# Learned estimates of DFT results for materials that may not exist (not first-principles results)

## Ag2BeSnS4 (I-42m)
ML-r2SCAN results
conduction-band effective mass: 0.215 m0

## In$_{2}$SrSe$_{2}$S$_{2}$ (F222)
ML-r2SCAN+rVV10 results
conduction-band effective mass: 0.29 m0

## Ce$_{3}$La$_{6}$N$_{10}$ (R3m)
ML-r2SCAN results
conduction-band effective mass: 8.0 m0

## Ba2TeF2 (I4/mmm)
ML-r2SCAN+rVV10 results
conduction-band effective mass: 0.88 m0